Estimated by a model fitted to DFT

- P63/mmc Ti(0001) on Cmcm HfTe5(010): surrogate r2SCAN+rVV10 work of separation 2.1 J/m²
- β-W (110) on top of Mo3Ge (100): surrogate r2SCAN+rVV10 work of separation 5.44 J/m²
- I4/mmm Gd2BiO2(103) on Im-3m Ta(110): surrogate r2SCAN+rVV10 work of separation 2.72 J/m²
- BaSrTi2O6 (110) [perovskite (100)] on top of Cu3NbS4 (100): surrogate r2SCAN+rVV10 work of separation 1.03 J/m²